Estimates, from a fitted model

For each compound: ML-estimated energy gap [eV]; ML-estimated Young modulus [gigapascals]; ML-estimated enthalpy of formation from the elements [eV per atom]; ML-estimated Debye characteristic temperature [K]
Cd2Re2S7 is 1.03 76 -0.53 250
tetragonal CaCu<sub>2</sub>(BO<sub>3</sub>)<sub>2</sub> (I-42m, no. 121) is 2.57 100 -2.2 425
BaGd<sub>0.4</sub>Er<sub>0.6</sub>CuSe<sub>3</sub> is 1.87 70 -1.8 221
EuBiW<sub>2</sub>S<sub>9</sub> is 1.45 48 -0.78 200
RbZn<sub>2</sub>B<sub>3</sub>O<sub>7</sub> is 4.70 68 -2.4 367
Ca<sub>5</sub>GeSe<sub>6</sub>S is 2.36 63 -1.8 271
GdGa<sub>0.03</sub>N<sub>0.97</sub> is 1.39 240 -1.7 426
orthorhombic BaInIO<sub>2</sub> (Cmcm, no. 63) is 3.26 60 -2.2 211
BaTm<sub>2</sub>S<sub>4</sub> is 2.87 90 -2.4 275
Yb(BiS<sub>2</sub>)<sub>2</sub> is 0.93 58 -0.9 193
SiPbS3 is 2.63 43 -0.73 214
CdAg<sub>2</sub>SnSe<sub>4</sub> is 1.05 36 -0.38 167
K<sub>2</sub>Ag<sub>0.6</sub>Na<sub>0.4</sub>SnS<sub>4</sub> is 2.48 27 -1.0 206
Sn0.63V0.37S2 is 0.89 52 -0.66 245
tetragonal Hg<sub>6</sub>Rb<sub>2</sub>S<sub>7</sub> (P4<sub>2</sub>nm, no. 102) is 1.56 36 -0.52 156
Ti(CrS<sub>4</sub>)<sub>2</sub> is 0.82 55 -0.8 316
Ca<sub>11</sub>In<sub>3</sub>FeN<sub>11</sub> is 1.42 110 -0.9 420
NaCeSe<sub>3</sub> is 1.58 41 -1.6 193
rhombohedral CsTeI<sub>3</sub> (R3m, no. 160) is 1.35 15 -0.8 105
C<sub>0.01</sub>Na<sub>0.99</sub>YS<sub>4</sub>O<sub>10</sub> is 4.58 35 -1.9 298
Ni<sub>0.9</sub>Cu<sub>0.1</sub>I<sub>2</sub> is 1.81 26 -0.32 137
SrSb<sub>0.08</sub>Mo<sub>0.92</sub>O<sub>3</sub> is 0.88 200 -2.6 488
LiBaVO<sub>4</sub> is 3.65 73 -2.9 352
MgBLi<sub>0.4</sub>H<sub>0.6</sub>O<sub>3</sub> is 6.67 130 -2.6 648
SrCdGe<sub>3</sub>SnSe<sub>7</sub> is 1.47 45 -0.66 198
Ca<sub>0.43</sub>Mn<sub>0.57</sub>GeN<sub>2</sub> is 2.42 170 -0.60 506
AgHg2BiS4 is 1.42 39 -0.24 157
Te<sub>2</sub>Sb<sub>2</sub>O<sub>9</sub> is 3.84 76 -1.4 293
Cd<sub>0.62</sub>Zn<sub>0.38</sub>S<sub>0.5</sub>Se<sub>0.5</sub> is 2.34 58 -0.8 228
Cd<sub>0.98</sub>Al<sub>0.02</sub>O is 2.59 120 -1.4 337
Cs<sub>2</sub>Ca<sub>2</sub>(TeO<sub>4</sub>)<sub>3</sub> is 3.31 120 -1.9 360
Sc<sub>2</sub>Ag<sub>2</sub>PdSe<sub>5</sub>O<sub>16</sub> is 2.81 62 -1.4 296